Calculated results with some random noise added

approximate HSE06 predicts that Sc on Hf's site in HfO2 [Pca21] has a 0/-1 thermodynamic level (from VBM) of 0.82 eV.